Formula & Symmetry & Case & Method & Remark & Result \\
\hline
CaCu2(GaO3)2 & I-42m, No. 121 & - & ML-r²SCAN & - & mean electron mass 4.5 m_e \\
ScMoO3 & C2/c, No. 15 & (22-1)-oriented surface & ML-r2SCAN+U & - & ionization energy 4.58 eV \\
amorphous Si42S17Se41 & - & - & ML-r2SCAN+rVV10 & a learned potential made the glass & density 2.87 g/cm³ \\
crystalline NbN on amorphous HfSiO4 & - & - & ML-r²SCAN & a learned potential made the glass & unrelaxed work of separation 1.34 J/m² \\
Zn2CoO4 & P4_122, No. 91 & - & ML-PBEsol+U, on the structure from r2SCAN+U & - & electronic permittivity 8.9 \\
Zr3Si2 deposited on Ge (001) & - & - & ML-r2SCAN with HSE06 band edges & this method failed a lab check & electron barrier 0.47 eV \\
La6Al4Ga3Ni3 & C2/m, No. 12 & - & ML-r²SCAN & - & shear modulus 29.2 GPa \\
ML MoS2/VS2 & - & - & ML-r2SCAN+rVV10 with HSE06 band edges & this method failed a lab check & electron barrier 1.34 eV \\
La3Y3CoPt2 & R32 & - & ML-r²SCAN & - & plasma frequency 2.28 eV \\
FePPd6 & P4/mmm, No. 123 & (113)-oriented surface & ML-r²SCAN & - & work function 4.82 eV \\
amorphous Si29.3Y4.4Sc2.9O50.7N12.7 & - & - & ML-r²SCAN & a learned potential made the glass & estimated gap with tail states 3.63 eV \\
MgBe3O4 & I-42m, No. 121 & (001)-oriented surface, from the bulk band edges & ML-HSE06 & - & ionization energy 7.30 eV \\